Approximate values: calculated results with some random noise added.

Approximate r2SCAN+rVV10 with HSE06 band edges electron barrier from the lower sheet into the upper for a vertical ZrSeS/W₀.₇₅Mo₀.₂₅Se₂ heterostructure of monolayers: -1.26 eV.
Within approximate r2SCAN+rVV10 with HSE06 band edges, the electron barrier from the lower sheet into the upper for a vertical MoTeS/SnSe₂ heterostructure of monolayers comes to about 0.3 eV.
The entry for a vertical InSe/HgI₂ heterostructure of monolayers records the approximate r2SCAN+rVV10 with HSE06 band edges electron barrier from the lower sheet into the upper as about 0.09 eV.
The approximate r2SCAN+rVV10 with HSE06 band edges value of the electron barrier from the lower sheet into the upper for a vertical SnSe₂/W₀.₇₅Mo₀.₂₅S₂ heterostructure of monolayers is about -1.5 eV.
Applied to a vertical MoTeS/GaS heterostructure of monolayers, approximate r2SCAN+rVV10 with HSE06 band edges gives the electron barrier from the lower sheet into the upper as about -1.67 eV.
When a vertical In2Se3-down/In2Se3-up heterostructure of monolayers (remark: unreliable, as it has next to no gap) is treated with approximate r2SCAN+rVV10 with HSE06 band edges, the electron barrier from the lower sheet into the upper is about 0.99 eV.
